Within ML-HSE06, Ti2Ca7Sr14Cl14O17 [P21, No. 4] is found to have a high-frequency relative permittivity of 3.10.
Gd2OS2 [Cmc21, No. 36] was studied in ML-HSE06, where its high-frequency relative permittivity equals 5.50.
Hf6ScN9 [P-31m, No. 162] was studied in ML-r2SCAN, where its high-frequency relative permittivity equals 8.2.
Within ML-r2SCAN, IrGa4Ba2O10 [C2/c, No. 15] is found to have an electronic contribution to the dielectric constant from r2SCAN of 4.22.